Zr4CuGa (No. 66) was studied in ML-DFT (r2SCAN), where its elastic shear modulus equals 40.5 GPa.